| Compound | Space group | Theory | Result |
|---|---|---|---|
| monoclinic Y₃AgSi₃ | C2/m | ML-r²SCAN | plasma energy 2.1 eV |
| TiCrReAl | F-43m | ML-r²SCAN | plasma energy 1.8 eV |
| BaMg2Cu9 | R-3m | ML-r²SCAN | plasma energy 4.3 eV |
| orthorhombic Hf₃Ti₂Mn₄V₆W₆ | I2₁2₁2₁ | ML-r²SCAN | plasma energy 2.4 eV |
| orthorhombic SrYRh₆B₄ | Pmmm | ML-r²SCAN | plasma energy 3.7 eV |
| hexagonal SrPdAg₄ | P-6m2 | ML-r²SCAN | plasma energy 5.6 eV |
| tetragonal V₄Ga₆Ru₅Pt₅ | P4/mmm | ML-r²SCAN | plasma energy 2.8 eV |
| Ag4Au3Co4 | Imm2 | ML-r²SCAN | plasma energy 5.4 eV |
| tetragonal PmGa₆ | P4/nbm | ML-r²SCAN | unscreened plasma frequency ω_p from the r²SCAN functional 4.4 eV |
| hexagonal Hf₁₂Ni₈B₂Sb₅ | P-62m | ML-r²SCAN | plasma energy 2.1 eV |
| monoclinic YSc₅Zn₄ | C2/m | ML-r²SCAN | plasma energy 2.5 eV |
| orthorhombic Nb₁₂AlSn₃ | Pmmm | ML-r²SCAN | plasma energy 3.0 eV |
| hexagonal LiNbTcN₃ | P6₃mc | ML-r²SCAN | unscreened plasma frequency ω_p from the r²SCAN functional 1.8 eV |
| trigonal SrCaInGaNi₆Ag₂ | P3m1 | ML-r²SCAN | plasma energy 4.3 eV |
| orthorhombic Ca₄Al₉Zn₄Ga₂Co₃ | Pmm2 | ML-r²SCAN | plasma energy 3.1 eV |
| tetragonal AgGa₇Al₁₂ | I4mm | ML-r²SCAN | plasma energy 8.3 eV |